Estimates from a network trained on simulations for possibly hypothetical materials (not first-principles results).

- Mg15 Mn1 in P6̄m2: ML-r²SCAN cohesive energy 1.77 eV/atom
- Au1 Pd1 S4 V2 in P3̄m1: ML-r²SCAN elastic constant (C13) 56 GPa
- Mg3Al2Si3O12 in Ia-3d: ML-r2SCAN+U vibrational free energy (100 K) 89.7 meV/atom
- Zr3SnAl3Ge2 in P-62m: ML-r²SCAN interband ε2 (5 eV) 12.1
- La1 Sc5 Se6 in C2/m: ML-r²SCAN reflectance (633 nm) 57.1 %
- Au2 Hf3 In4 in C2/m: ML-r²SCAN states at the Fermi level 0.443 per eV per atom
- rubidium calcium fluoride (110) [Pm3̄m]/tantalum diboride (101̄1) [P6/mmm] interface: ML-r2SCAN+rVV10 shortest distance across 1.90 Å
- As1 Ca6 Ga1 in Pm3̄: ML-r²SCAN reflectance (dip in reflectance) 37.1 %
- Ag3ICl2 in Imm2: ML-r2SCAN+rVV10 shifted to the HSE06 gap estimated onset above band gap 0.080 eV
- Gd1 Mg1 N2 Na1 in P3m1: ML-r²SCAN Young's modulus 157 GPa
- CdGa2Te2Se2 in C2: ML-r2SCAN+rVV10 and r2SCAN strongest infrared line's intensity 254 km/mol
- H2 K4 S1 in I4̄2d: ML-r2SCAN+rVV10 shifted to the HSE06 gap direct absorption at 589 nm 0.0 per μm
- K3Na4Np3Bi2Br25 in C2/c: ML-r2SCAN+rVV10 shifted to the HSE06 gap efficiency of an ideal solar cell 0.5 μm thick by direct absorption 6.2 %
- Ag8 Pd2 Ti1 in C2/m: ML-r²SCAN resistivity times mean free path along worst axis 25.2 ×10⁻¹⁶ Ω m²
- Pt3Sn(111) on ZrO2(001) (tetragonal zirconia structure): ML-r2SCAN+rVV10 spacing 2.16 Å
- C₁₈H₁₆CrN₆O₂S₂ in P1̄: ML-r2SCAN+rVV10 hydrostatic bulk modulus 12 GPa